Machine-learning estimates for possibly hypothetical materials (not simulated directly)

With ML-r2SCAN meta-GGA, we obtain for Y2Hf6Ge3P2 (C2/m, no. 12) a phonon-limited resistivity at 300 K of 70 μΩ cm.
With ML-r2SCAN meta-GGA, we obtain for AlIn7Ga7AgIr8 (R3m) a predicted band gap of 0.0 eV.
With ML-r2SCAN meta-GGA, we obtain for Rh2NiGe (Fmmm, no. 69) a predicted band gap of 0.0 eV.
Calculations on amorphous In75Al10Ga10S5 oxide with ML-r2SCAN+rVV10 (remark: a learned potential made the glass) yield a Young's modulus of 108 GPa.
With ML-r2SCAN+rVV10, we obtain for amorphous Ca69Al31 oxynitride with 18% N (remark: a learned potential made the glass) a Young's modulus of 88 GPa.
Calculations on the (110) surface plane of AgAlHfO4 (P4122, no. 91) with ML-r2SCAN meta-GGA yield an ionization energy of 5.5 eV.
Calculations on a hexagonal CdSe (11-20)/CdTe (100) stack with ML-r2SCAN+rVV10 with HSE06 band edges yield a valence offset (film less substrate) of -0.6 eV.
With ML-r2SCAN meta-GGA, we obtain for K14Ru7ClF43 (P-3m1) an electron effective mass of 44 electron masses.
Calculations on the Al5C3N (0001)/MoAs (10-10) (P63mc) interface with ML-r2SCAN+rVV10 (remark: this method failed a lab check) yield a work of separation of 1.0 J/m².
With ML-r2SCAN meta-GGA, we obtain for amorphous Ge34As30Se34Te2 (remark: a learned potential made the glass) a static dielectric constant of 16.
Calculations on Be2Sn2Sb3P (C2) with ML-HSE06 + spin-orbit coupling yield a hole mass of 0.21 m_e.
With ML-r2SCAN meta-GGA, we obtain for dibarium trisilicate (C2, no. 5) (at 300 K) an isotopically pure lattice thermal conductivity of 1.6 W/(m K).
With ML-r2SCAN meta-GGA, we obtain for amorphous Zr94Si6 oxide (remark: a learned potential made the glass) a static dielectric constant of 23.
Calculations on LaGaWO6 (C2/m) with ML-r2SCAN+U yield a static dielectric constant of 24.
With ML-HSE06 hybrid DFT, we obtain for Mn2Ge3As3 (C2, no. 5) a predicted band gap of 0.0 eV.
With ML-r2SCAN+rVV10, we obtain for 49.6Y2O3-29.5ZrO2-15.5HfO2-5.4Al2O3 glass (mol%) (remark: a learned potential made the glass) a density of 5.6 g/cm³.
With ML-r2SCAN meta-GGA, we obtain for the (001) surface plane of CaPt2Al4 (Pnma, no. 62) a surface energy of 1.3 J/m².
With ML-r2SCAN meta-GGA, we obtain for V7Cr56SbPd3 (I4/mmm, no. 139) a plasma frequency of 1.8 eV.
With an ML model of the study of a defect (r2SCAN, against HSE06's band edges), we obtain for P on S's site in Cs2Zn3O2S2 (P21/c) (remark: further charges may be stable) a defect's formation energy in mid-gap, under the growth that favours it of 1.2 eV.
Calculations on KMn6O12 (I4/m, no. 87) with ML-r2SCAN meta-GGA yield a formation energy of -2.0 eV per atom.
With ML-HSE06 hybrid DFT, we obtain for BaAgAsO4 (P21/c, no. 14) a predicted band gap of 3.5 eV.
With ML-r2SCAN meta-GGA, we obtain for Ac4Au2O9 (Pbcn) a hole mass of 3.2 m_e.
With ML-r2SCAN+rVV10, we obtain for CsAgZrS3 (Cmc21, no. 36) (temperature: 300) a mean lattice thermal conductivity with one isotope of each element at 300 K by the Boltzmann equation in r2SCAN of 1.3 W/(m K).
Calculations on two-layer MoNF3 with ML-r2SCAN+rVV10 (remark: this method failed a lab check) yield a work of separation of 0.23 J/m².